Predictions of a model fitted to DFT for real and hypothetical materials:

We ran ML-r2SCAN+rVV10 on amorphous Li52Mo40Sn8 oxide (remark: a learned potential made the glass) and found that its formation energy is -2.33 eV/atom. When the a-Pr0.9Hf0.1O1.55–GaN interface is calculated with ML-r2SCAN with hybrid band edges (remark: a learned potential made the glass; this method failed a lab check; 4f levels left out), the electron barrier is 1.51 eV. When the (001) ScKr2F7 surface (space group P4mm) (from the bulk band edges) is calculated with ML-r²SCAN, the ionization potential is 9.68 eV. When an InGaO3(0001) [P6_3/mmc]/AgGaO2(01-12) [R-3m] junction is calculated with ML-r2SCAN+rVV10 (remark: this method failed a lab check), the work of separation is 1.08 J/m². When YPt2GaAs (space group P4/nmm) is calculated with ML-r²SCAN, the shear modulus is 28.5 GPa. We ran ML-r2SCAN+U on WZnBaF7 (space group P2_1/c) and found that its mean electron mass is 0.54 electron masses. When NaCl·2H2O (space group P2_1/c) is calculated with ML-HSE06, the electronic permittivity is 2.14. We ran ML-r²SCAN on Ac2TlNO8 (space group P2/m) and found that its hole mass is 3.10 m_e. We ran ML-r2SCAN with HSE06's shift on amorphous (B2O3)0.62(Li2O)0.3(Al2O3)0.08 (remark: a learned potential made the glass; this method failed a lab check) and found that its estimated Tauc gap is 7.30 eV. When the a-HfSrO3–InGaP2 interface is calculated with ML-r2SCAN with hybrid band edges (remark: a learned potential made the glass; this method failed a lab check), the electron barrier is 1.81 eV. When the NbMo/a-HfO2 interface is calculated with ML-r²SCAN (remark: a learned potential made the glass; this method failed a lab check), the effective work function is 3.78 eV. We ran ML-HSE06 on Ho(Zn) in ordered ZnSe0.75S0.25 (space group P-43m) (remark: further charges may be stable; 4f levels left out) and found that its transition level above valence band (+1/0) is 2.58 eV.